Estimates from a network trained on simulations for known or invented materials:

Crystal & Space group & Case & Method & Remark & Result \\
\hline
ZnSb$_{2}$O$_{6}$ & #136 & N substitutional on O (NO), defect formation energy minimized over growth conditions & ML-r2SCAN with HSE06 band edges & further charges may be stable & formation energy ΔE$_{f}$ with the Fermi level at the center of the bandgap 3.31 eV \\
BiLa$_{3}$Se$_{3}$ & #198 & Bi vacancy (VBi), defect formation energy minimized over growth conditions & ML-r2SCAN+rVV10 with HSE06 band edges & further charges may be stable & formation energy ΔE$_{f}$ with the Fermi level at the center of the bandgap 0.83 eV \\
gittinsite (ZrCaSi$_{2}$O$_{7}$) & - & F substitutional on O (FO), defect formation energy minimized over growth conditions & ML-r2SCAN with HSE06 band edges & further charges may be stable & formation energy ΔE$_{f}$ with the Fermi level at the center of the bandgap -0.17 eV \\
Sr$_{3}$Ba$_{3}$Sb$_{2}$N$_{2}$ & #194 & O substitutional on N (ON), defect formation energy minimized over growth conditions & ML-r2SCAN+rVV10 with HSE06 band edges & further charges may be stable & formation energy ΔE$_{f}$ with the Fermi level at the center of the bandgap -0.20 eV \\
Al$_{3}$LiFr$_{2}$F$_{12}$ & #166 & Ba substitutional on Fr (BaFr), defect formation energy minimized over growth conditions & ML-r2SCAN with HSE06 band edges & further charges may be stable & formation energy ΔE$_{f}$ with the Fermi level at the center of the bandgap -1.12 eV \\
V$_{2}$CdO$_{6}$ & #12 & Cl substitutional on O (Cl$_{\mathrm{O}}$), defect formation energy minimized over growth conditions & ML-r2SCAN with HSE06 band edges & further charges may be stable & formation energy ΔE$_{f}$ with the Fermi level at the center of the bandgap 0.50 eV \\
InAlN2 & Pna21 & interstitial H & an ML model of the study of a defect (r2SCAN, against HSE06's band edges) & further charges may be stable & defect formation energy (DFE) with E$_{F}$ at the center of the band gap, under defect-favoring growth conditions 0.83 eV \\
CaSiP$_{2}$ & #92 & C substitutional on Si (CSi) & an ML model of the study of a defect (r2SCAN, against HSE06's band edges) & further charges may be stable & defect formation energy (DFE) with E$_{F}$ at the center of the band gap, under defect-favoring growth conditions 2.49 eV \\
Ba9Ta6Be3Si4O35 & P-62m & Ta on Si's site, in the growth that favours it most & ML-r2SCAN with HSE06 band edges & further charges may be stable & formation energy ΔE$_{f}$ with the Fermi level at the center of the bandgap -0.16 eV \\
CdTe & #186 & Sn substitutional on Cd (SnCd), defect formation energy minimized over growth conditions & ML-r2SCAN+rVV10 with HSE06 band edges & further charges may be stable & formation energy ΔE$_{f}$ with the Fermi level at the center of the bandgap 0.80 eV \\
HfO$_{2}$ & #61 & Co substitutional on Hf (CoHf), defect formation energy minimized over growth conditions & ML-r2SCAN with HSE06 band edges & further charges may be stable & formation energy ΔE$_{f}$ with the Fermi level at the center of the bandgap 1.03 eV \\
Ga$_{2}$Zn$_{2}$O$_{5}$ & #1 & O interstitial (O$_{\mathrm{i}}$), defect formation energy minimized over growth conditions & ML-r2SCAN with HSE06 band edges & further charges may be stable & formation energy ΔE$_{f}$ with the Fermi level at the center of the bandgap 2.87 eV \\
Ta$_{2}$O$_{5}$ & #8 & Cl substitutional on O (ClO), defect formation energy minimized over growth conditions & ML-r2SCAN with HSE06 band edges & further charges may be stable & formation energy ΔE$_{f}$ with the Fermi level at the center of the bandgap 0.39 eV \\
SiS$_{2}$ & #122 & Se substitutional on S (SeS) & an ML model of the study of a defect (r2SCAN, against HSE06's band edges) & further charges may be stable & defect formation energy (DFE) with E$_{F}$ at the center of the band gap, under defect-favoring growth conditions 0.06 eV \\
Zn$_{2}$BaRb$_{2}$Se$_{4}$ & #12 & Zn vacancy (VZn), defect formation energy minimized over growth conditions & ML-r2SCAN+rVV10 with HSE06 band edges & further charges may be stable & formation energy ΔE$_{f}$ with the Fermi level at the center of the bandgap 0.31 eV \\
ordered Cd$_{0.2}$Zn$_{0.8}$Te & #119 & Li substitutional on Cd (LiCd), defect formation energy minimized over growth conditions & ML-r2SCAN with HSE06 band edges & further charges may be stable & formation energy ΔE$_{f}$ with the Fermi level at the center of the bandgap -0.21 eV \\
ordered WSe$_{0.5}$S$_{1.5}$ & #6 & Sb substitutional on W (SbW), defect formation energy minimized over growth conditions & ML-r2SCAN+rVV10 with HSE06 band edges & further charges may be stable & formation energy ΔE$_{f}$ with the Fermi level at the center of the bandgap 3.15 eV \\
BaSnO3 & R-3 & interstitial Sn, in the growth that favours it most & ML-r2SCAN with HSE06 band edges & further charges may be stable & formation energy ΔE$_{f}$ with the Fermi level at the center of the bandgap 1.53 eV \\
HfCaO$_{3}$ & #167 & O interstitial (O$_{\mathrm{i}}$), defect formation energy minimized over growth conditions & ML-r2SCAN with HSE06 band edges & further charges may be stable & formation energy ΔE$_{f}$ with the Fermi level at the center of the bandgap 1.09 eV \\
Al$_{2}$Zn$_{2}$S$_{5}$ & #118 & S vacancy (VS), defect formation energy minimized over growth conditions & ML-r2SCAN with HSE06 band edges & further charges may be stable & formation energy ΔE$_{f}$ with the Fermi level at the center of the bandgap 1.63 eV \\
Sc$_{2}$O$_{3}$ & #54 & O vacancy (VO), defect formation energy minimized over growth conditions & ML-r2SCAN with HSE06 band edges & further charges may be stable & formation energy ΔE$_{f}$ with the Fermi level at the center of the bandgap -1.65 eV \\
Sb$_{2}$Te$_{3}$ & #12 & H at an interstitial site (H$_{\mathrm{i}}$) & an ML model of the study of a defect (r2SCAN+rVV10, against HSE06's band edges) & further charges may be stable & defect formation energy (DFE) with E$_{F}$ at the center of the band gap, under defect-favoring growth conditions 1.48 eV \\
WMg$_{3}$N$_{4}$ & #31 & C substitutional on N (CN), defect formation energy minimized over growth conditions & ML-r2SCAN with HSE06 band edges & further charges may be stable & formation energy ΔE$_{f}$ with the Fermi level at the center of the bandgap 1.86 eV \\
ZrSiO4 & I41/amd & interstitial Zr, in the growth that favours it most & ML-r2SCAN with HSE06 band edges & further charges may be stable & formation energy ΔE$_{f}$ with the Fermi level at the center of the bandgap 4.00 eV \\
spinel In$_{2}$MgS$_{4}$ & - & H at an interstitial site (H$_{\mathrm{i}}$) & an ML model of the study of a defect (r2SCAN+rVV10, against HSE06's band edges) & further charges may be stable & defect formation energy (DFE) with E$_{F}$ at the center of the band gap, under defect-favoring growth conditions 1.18 eV \\
GaCuOS & #14 & Fe at an interstitial site (Fe$_{\mathrm{i}}$) & an ML model of the study of a defect (r2SCAN, against HSE06's band edges) & further charges may be stable & defect formation energy (DFE) with E$_{F}$ at the center of the band gap, under defect-favoring growth conditions 2.93 eV \\
Ti$_{2}$Bi$_{2}$O$_{7}$ & #12 & Pt substitutional on Ti (PtTi), defect formation energy minimized over growth conditions & ML-r2SCAN with HSE06 band edges & further charges may be stable & formation energy ΔE$_{f}$ with the Fermi level at the center of the bandgap 1.08 eV \\
FePO4 & P3121 & Fe on P's site, in the growth that favours it most & ML-r2SCAN with HSE06 band edges & further charges may be stable & formation energy ΔE$_{f}$ with the Fermi level at the center of the bandgap 2.29 eV \\
As$_{4}$S$_{29}$ & #1 & N substitutional on S (NS) & an ML model of the study of a defect (r2SCAN+rVV10, against HSE06's band edges) & further charges may be stable & defect formation energy (DFE) with E$_{F}$ at the center of the band gap, under defect-favoring growth conditions 2.57 eV \\
TaLi$_{5}$O$_{5}$ & #12 & Cl at an interstitial site (Cl$_{\mathrm{i}}$), defect formation energy minimized over growth conditions & ML-r2SCAN with HSE06 band edges & further charges may be stable & formation energy ΔE$_{f}$ with the Fermi level at the center of the bandgap 3.30 eV \\
B$_{6}$C$_{2}$F$_{12}$ & #148 & B vacancy (VB), defect formation energy minimized over growth conditions & ML-r2SCAN with HSE06 band edges & further charges may be stable & formation energy ΔE$_{f}$ with the Fermi level at the center of the bandgap 2.97 eV \\
WO$_{3}$ & #14 & Cl substitutional on O (ClO), defect formation energy minimized over growth conditions & ML-r2SCAN with HSE06 band edges & further charges may be stable & formation energy ΔE$_{f}$ with the Fermi level at the center of the bandgap -0.18 eV \\